Values estimated by a neural network for known or invented materials.

We ran ML-r2SCAN meta-GGA on the Mg-In-Sn-Au compound Mg₂In₄Sn₃Au (P3m1) and found that its G is 10.1 GPa.